Estimates for ideal, clean interfaces

| Compound | Theory | Remark | Result |
|---|---|---|---|
| Fm-3m Pt(100) on P63/mmc Os(10-11) | ML-estimated r2SCAN+rVV10 | - | work of separation (WoS) 5.63 J/m2 |
| PdAs2(110) on Co2MnSn(100) | ML-estimated r2SCAN+rVV10 | - | work of separation (WoS) 3 J/m2 |
| I4/mmm WSi2(101) on P-6m2 NbN(10-10) | ML-estimated r2SCAN+rVV10 | - | work of separation (WoS) 2.46 J/m2 |
| TiRu(110) on TiAlN2(001) [rock salt (100)] | ML-estimated r2SCAN+rVV10 | - | work of separation (WoS) 3.41 J/m2 |
| Cr5B3(101) on ScAl3(110) | ML-estimated r2SCAN+rVV10 | - | work of separation (WoS) 3.88 J/m2 |
| Im-3m Mo(100) on P63/mmc C(0001) | ML-estimated r2SCAN+rVV10 | - | work of separation (WoS) 1.65 J/m2 |
| I4/mmm Pt2Si(100) on R-3m KYS2(10-14) | ML-estimated r2SCAN+rVV10 | this method failed a lab check: work of separation | work of separation (WoS) 0.96 J/m2 |
| BaCu2O2(100) on InGaO3(0001) | ML-estimated r2SCAN+rVV10 | - | work of separation (WoS) 1.12 J/m2 |
| LuIr2(110) on MgO(100) | ML-estimated r2SCAN+rVV10 | this method failed a lab check: work of separation | work of separation (WoS) 1.32 J/m2 |
| Pb2ZrTiO6(110) [perovskite (100)] on FeP2(101) | ML-estimated r2SCAN+rVV10 | - | work of separation (WoS) 1.74 J/m2 |
| C2/m Zn2V2O7(110) on P-1 Mg2V2O7(010) | ML-estimated r2SCAN+rVV10 | - | work of separation (WoS) 1.07 J/m2 |
| Al(001) in contact with MnP-type NiGe(111) | ML-estimated r2SCAN+rVV10 | this method has passed no lab check, and failed one on pairs that react | interfacial cleavage energy 2.14 J/m2 |
| NiB(010) on Au2O3(010) | ML-estimated r2SCAN+rVV10 | this method failed a lab check: work of separation | work of separation (WoS) 2.06 J/m2 |
| Nb5Se4(110) on KBr(110) | ML-estimated r2SCAN+rVV10 | this method failed a lab check: work of separation | work of separation (WoS) 0.32 J/m2 |
| ScB2(0001) on Be(0001) | ML-estimated r2SCAN+rVV10 | - | work of separation (WoS) 4.43 J/m2 |
| IrGe4(10-11) on TaP(101) | ML-estimated r2SCAN+rVV10 | - | work of separation (WoS) 2.64 J/m2 |
| R-3m Ca2PI(0001) on Fm-3m Xe(100) | ML-estimated r2SCAN+rVV10 | - | work of separation (WoS) 0.14 J/m2 |
| Cu3Au(111) on V-ended V3Si(001) (A15 structure) | ML-estimated r2SCAN+rVV10 | this method has passed no lab check, and failed one on pairs that react | interfacial cleavage energy 3.73 J/m2 |
| Nb3B4(001) on Sr4P2O(110) | ML-estimated r2SCAN+rVV10 | this method failed a lab check: work of separation | work of separation (WoS) 1.11 J/m2 |
| Cu(111) in contact with B-terminated aluminium diboride-type YB2(0001) | ML-estimated r2SCAN+rVV10 | this method has passed no lab check, and failed one on pairs that react | interfacial cleavage energy 4.51 J/m2 |
| LaCuO3(01-12) on Sb(0001) | ML-estimated r2SCAN+rVV10 | - | work of separation (WoS) 1.69 J/m2 |
| Ta2Ni(110) on Cu(110) | ML-estimated r2SCAN+rVV10 | - | work of separation (WoS) 4.26 J/m2 |
| YPd3(100) on CoB(110) | ML-estimated r2SCAN+rVV10 | - | work of separation (WoS) 3.81 J/m2 |
| ErMg(110) on Ru2Si(010) | ML-estimated r2SCAN+rVV10 | - | work of separation (WoS) 3.78 J/m2 |